Compound, Space group, Method, Log moment slope with log volume
Hf7Mn5Zr, #8, ML-r2SCAN meta-GGA, 1.71